formula  symmetry  system  method  E_f [eV]
MoZr2Hf2C5  C2/m, monoclinic  neutral vacant carbon site, C-rich conditions  ML-r2SCAN meta-GGA  0.5
TiNiGe  Pnma  neutral Ni vacancy, Ni-rich  ML-r2SCAN meta-GGA  1.6
ZnCs2SiS4  Pmn21, orthorhombic  neutral vacant zinc site, Zn-rich conditions  ML-r2SCAN meta-GGA  3.6
Fe2ZnO4  Fd-3m, cubic  neutral vacant oxygen site, O-rich conditions  ML-r2SCAN meta-GGA  4.3
TaNiCuIr  Pmmm  neutral Ta vacancy, Ta-rich  ML-r2SCAN meta-GGA  2.5
Si2C  Pmmn, orthorhombic  neutral vacant silicon site, Si-rich conditions  ML-r2SCAN meta-GGA  2.7
Si15C12As4  I-43m, cubic  neutral vacant arsenic site, As-rich conditions  ML-r2SCAN meta-GGA  3.9
Ga6Pr2Ge3  P-62m, hexagonal  neutral vacant gallium site, Ga-rich conditions  ML-r2SCAN meta-GGA  -0.2
VTiSeC  P63mc, hexagonal  neutral vacant carbon site, C-rich conditions  ML-r2SCAN meta-GGA  2.0
LaAl3S6  P21/m  neutral Al vacancy, Al-rich  ML-r2SCAN meta-GGA  4.7
FeP10  P-1, triclinic  neutral vacant iron site, Fe-rich conditions  ML-r²SCAN+rVV10  3.3
Sr2NdTaO6  Fm-3m  neutral Ta vacancy, Ta-rich  ML-r2SCAN meta-GGA  16.3
Pt2NiCo  I4/mmm, tetragonal  neutral vacant nickel site, Ni-rich conditions  ML-r2SCAN meta-GGA  1.2
AgNa5P2  P63/mmc, hexagonal  neutral vacant silver site, Ag-rich conditions  ML-r2SCAN meta-GGA  1.4
Pu3CeLi4S8  R-3m, rhombohedral  neutral vacant plutonium site, Pu-rich conditions  ML-r2SCAN meta-GGA  4.3
TaNaN2  I-42d, tetragonal  neutral vacant nitrogen site, N-rich conditions  ML-r2SCAN meta-GGA  4.2